PbI2 (R-3m), interstitial H by an ML model of the study of a defect (r²SCAN+rVV10, against HSE06's band edges) (remark: further charges may be stable) => formation energy of the defect with the Fermi level at mid-gap, under growth conditions that favour it 2.02 eV
Pb3GeO5 (P21), Sb on Ge's site, in the growth that favours it most by ML-r²SCAN with HSE06 band edges (remark: further charges may be stable) => midgap formation energy 0.67 eV
orthorhombic AsCdGeP (I2₁2₁2₁), Cd-site Li (LiCd), at the chemical potential limit most favorable to the defect by ML-r²SCAN with HSE06 band edges (remark: further charges may be stable) => midgap formation energy 0.41 eV
monoclinic Al₂As₃In (Cc), In-site Ga (GaIn), at the chemical potential limit most favorable to the defect by ML-r²SCAN+rVV10 with HSE06 band edges (remark: further charges may be stable) => midgap formation energy -0.01 eV
triclinic As₂PtSi₃ (P1), As-site S (SAs), at the chemical potential limit most favorable to the defect by ML-r²SCAN with HSE06 band edges (remark: further charges may be stable) => midgap formation energy 0.63 eV
hexagonal Mg₂O₈Ti₃ (P6₃mc), H interstitial (Hᵢ), at the chemical potential limit most favorable to the defect by ML-r²SCAN with HSE06 band edges (remark: further charges may be stable) => midgap formation energy -0.66 eV
Ga2S2Se (C2/m), interstitial Se, in the growth that favours it most by ML-r²SCAN+rVV10 with HSE06 band edges (remark: further charges may be stable) => midgap formation energy 1.39 eV
orthorhombic magnesium orthogermanate (Pnma), Mg-site Na (NaMg), at the chemical potential limit most favorable to the defect by ML-r²SCAN with HSE06 band edges (remark: further charges may be stable) => midgap formation energy 0.84 eV
Hf2N2Se (P63/mmc), Ga on Hf's site, in the growth that favours it most by ML-r²SCAN with HSE06 band edges (remark: further charges may be stable) => midgap formation energy 2.21 eV
trigonal B₂BaBe₂F₂O₆Zn (P-3), Zn-site Cl (ClZn), at the chemical potential limit most favorable to the defect by ML-r²SCAN with HSE06 band edges (remark: further charges may be stable) => midgap formation energy 3.64 eV
orthorhombic CdN₂Si (Pna2₁), Si-site Al (AlSi) by an ML model of the study of a defect (r²SCAN, against HSE06's band edges) (remark: further charges may be stable) => formation energy of the defect with the Fermi level at mid-gap, under growth conditions that favour it 1.34 eV
double perovskite barium indium niobate, In-site Mg (MgIn), at the chemical potential limit most favorable to the defect by ML-r²SCAN with HSE06 band edges (remark: further charges may be stable) => midgap formation energy -0.85 eV
monoclinic AsBiTe₃ (P2₁/m), As-site Co (CoAs) by an ML model of the study of a defect (r²SCAN+rVV10, against HSE06's band edges) (remark: further charges may be stable) => formation energy of the defect with the Fermi level at mid-gap, under growth conditions that favour it 0.97 eV
monoclinic Mg₅O₆Zn (C2/m), H interstitial (Hᵢ), at the chemical potential limit most favorable to the defect by ML-r²SCAN with HSE06 band edges (remark: further charges may be stable) => midgap formation energy 2.09 eV
triclinic ordered Hf₀.₅Zr₀.₅O₂ (P-1), H interstitial (Hᵢ), at the chemical potential limit most favorable to the defect by ML-r²SCAN with HSE06 band edges (remark: further charges may be stable) => midgap formation energy 0.77 eV
monoclinic Ge₂In₂MgN₅ (Pc), N-site Cl (ClN), at the chemical potential limit most favorable to the defect by ML-r²SCAN with HSE06 band edges (remark: further charges may be stable) => midgap formation energy 1.86 eV